# A fitted model's guesses for possibly hypothetical materials (not simulated directly)

Zn3Ge2Sb2 (P-6m2, No. 187), (20-23)-oriented surface
functional: an ML model of the study of adsorption in HSE06+D4 (starting from r²SCAN's structures)
adsorption energy of oxygen from HSE06 with the D4 dispersion correction: 0.09 eV

Al0.4375Ga0.5625Sb/In0.5625Ga0.4375As0.375Sb0.625 on GaSb(001)
functional: ML-HSE06 with spin–orbit coupling
remark: this method failed a lab check
conduction band offset (In0.5625Ga0.4375As0.375Sb0.625 relative to Al0.4375Ga0.5625Sb): -0.85 eV

Mo5Si3 on AlN(0001)
functional: ML-r²SCAN with HSE06 band edges
remark: this method failed a lab check
Ec − EF at the interface: 2.44 eV

AlNi2AgO6 (C2/m, No. 12)
functional: ML-HSE06
predicted electronic band gap: 2.11 eV

Ti4Mn15Si2Rh2 (P-3m1, No. 164)
functional: ML-r2SCAN
ωp: 1.46 eV

CsNa2BiF6 (P4/nmm)
functional: ML-r2SCAN
hole effective mass mp*: 4.7 m₀

C33H34BLiN2O6 (P1), C vacancy
functional: ML-r²SCAN+rVV10 with HSE06 band edges
remark: further charges may be stable
(0/−) thermodynamic transition level above the valence band edge: 3.38 eV

IrLaP (I41md, No. 109)
functional: ML-r²SCAN, quasi-harmonic to first order
mean linear thermal expansion coefficient at 300 K from r2SCAN: 8.3 ×10⁻⁶ K⁻¹

rhombohedral KNO3(11-20) covered by cubic Ta(110)
functional: ML-r²SCAN+rVV10 with HSE06 band edges
remark: this method failed a lab check
Ec − EF at the interface: 1.20 eV

amorphous SiO2/HfO2 with an oxide layer of 50% Sm and 50% Ce, at 10.9×10¹⁴ cations/cm²
functional: ML-r2SCAN
remark: a learned potential made the glass; this method failed a lab check; the HfO2 is largely crystalline
threshold-voltage change (ΔVTH): -0.479 V

Pd3V/amorphous SiO2 gate stack
functional: ML-r2SCAN
remark: a learned potential made the glass
unrelaxed work of adhesion: 0.47 J/m²

amorphous 77ZnO-16SiO2-7Ta2O5 (mol%)
functional: ML-r²SCAN+rVV10
remark: a learned potential made the glass
density: 5.60 g cm⁻³